Crystal; Symmetry; Functional; Reflectance (550 nm) [%]
Pt2Ag4Ga19Sc15La3; Im-3; ML-r²SCAN; 54.9